Estimates, from a fitted model

Columns: ML-estimated energy gap [eV]; ML-estimated total thermal conductivity [W/(m K)]
Cs3SbSe4, 2.21, 0.56
MgCu2SiTe4 (space group I-4), 1.66, 2.48
Nd2Se0.6Te2.4, 1.08, 1.15
LaSiAgSe4, 2.45, 0.69
BaTaPO2, 1.06, 2.99
RbYGeSe4, 2.23, 0.97
SnZr0.45Ti0.55Se3, 0.72, 0.77
Sr2CdS3 (space group Pnma, #62), 3.09, 1.59
SrGa2GeS6 (space group P1, #1), 3.29, 1.02
Na3Cu2SbO6, 2.03, 3.39
C0.97O0.03, 2.66, 220
Sn0.8Co0.2O2, 2.96, 13.3
Ir1.7Ti0.3SnSe5, 0.78, 2.28
CsNa2BN2, 3.13, 1.78
Y3AgSnS7, 2.30, 1.03
Cu4Re6S13, 0.68, 2.57